Machine-learning estimates, not calculations

ML-predicted r²SCAN+rVV10 predicts that Ni3N(10-11) (P6322)/Na3OCl(110) (Pm-3m) (remark: this method failed a lab check: work of separation) has a work of separation (WoS) of 1.4 J/m2.
ML-predicted r²SCAN+rVV10 gives Ho2O2Se(0001) (P-3m1)/BaO2(001) (I4/mmm) a work of separation (WoS) of 0.6 J/m2.
ML-predicted r²SCAN+rVV10 predicts that InGaO3(0001) (P63/mmc)/BaMoO4(001) (I41/a) has a work of separation (WoS) of 0.5 J/m2.
ML-predicted r²SCAN+rVV10 predicts that the W2B(101)/Ca(111) interface (remark: this method has passed no lab check, and failed one on pairs that react) has an interfacial cleavage energy of 2.6 J/m2.
ML-predicted r²SCAN+rVV10 predicts that FeNi(101) (P4/mmm)/Mg3NF3(100) (Pm-3m) (remark: this method failed a lab check: work of separation) has a work of separation (WoS) of 1.7 J/m2.
ML-predicted r²SCAN+rVV10 predicts that NbBO4(100) (I41/amd)/AgScO2(0001) (R-3m) has a work of separation (WoS) of 0.9 J/m2.
ML-predicted r²SCAN+rVV10 gives P4/mmm BaNb7O9(001) on Fddd TiGe2(010) a work of separation (WoS) of 1.1 J/m2.
ML-predicted r²SCAN+rVV10 gives P63/mmc CuS(0001) on I4/mmm Bi2O2Se(101) (remark: this method failed a lab check: work of separation) a work of separation (WoS) of 0.7 J/m2.
ML-predicted r²SCAN+rVV10 predicts that Fm-3m SrF2(110) on Pnnm InS(100) has a work of separation (WoS) of 0.5 J/m2.
ML-predicted r²SCAN+rVV10 gives ZrS(001) (P4/nmm)/Pa(101) (I4/mmm) a work of separation (WoS) of 2 J/m2.
ML-predicted r²SCAN+rVV10 predicts that P4/nmm ZrSiSe(001) on Fd-3m Bi2Ir2O7(100) has a work of separation (WoS) of 0.7 J/m2.
ML-predicted r²SCAN+rVV10 gives the NbSi2(0001)/Ce(001) interface (remark: this method has passed no lab check, and failed one on pairs that react) an interfacial cleavage energy of 3 J/m2.
ML-predicted r²SCAN+rVV10 gives ErMg(110) (Pm-3m)/ThNi2(10-11) (P6/mmm) a work of separation (WoS) of 2.6 J/m2.
ML-predicted r²SCAN+rVV10 predicts that Pnma NiSi(001) on Pm-3m HoMg(110) has a work of separation (WoS) of 3.2 J/m2.
ML-predicted r²SCAN+rVV10 gives MoB(001) (I41/amd)/BaAg2(121) (Imma) a work of separation (WoS) of 2 J/m2.
ML-predicted r²SCAN+rVV10 gives R-3m Bi(01-12) on Im-3m Li(110) a work of separation (WoS) of 1.4 J/m2.
ML-predicted r²SCAN+rVV10 predicts that W2C(101) (Pbcn)/NaHoS2(0001) (R-3m) (remark: this method failed a lab check: work of separation) has a work of separation (WoS) of 1.6 J/m2.
ML-predicted r²SCAN+rVV10 predicts that CoGa(110) (Pm-3m)/LaRu2(100) (Fd-3m) has a work of separation (WoS) of 3.1 J/m2.
ML-predicted r²SCAN+rVV10 predicts that CoSn2(100) (I4/mcm)/Pt(100) (Fm-3m) has a work of separation (WoS) of 3.5 J/m2.
ML-predicted r²SCAN+rVV10 predicts that MoTe2(001) (P21/m)/Co(100) (Fm-3m) has a work of separation (WoS) of 1.4 J/m2.
ML-predicted r²SCAN+rVV10 gives Fd-3m NdPt2(111) on P4/nmm BiOCl(001) (remark: this method failed a lab check: work of separation) a work of separation (WoS) of 1.1 J/m2.
ML-predicted r²SCAN+rVV10 predicts that ZrTe(10-11) (P-6m2)/CoPt(101) (P4/mmm) has a work of separation (WoS) of 3.1 J/m2.
ML-predicted r²SCAN+rVV10 predicts that LaSe(100) (Fm-3m)/InP(100) (F-43m) (remark: this method failed a lab check: work of separation) has a work of separation (WoS) of 1.5 J/m2.
ML-predicted r²SCAN+rVV10 predicts that P63/mmc Cr2AlC(10-10) on Fd-3m Ge(110) (remark: this method failed a lab check: work of separation) has a work of separation (WoS) of 1.8 J/m2.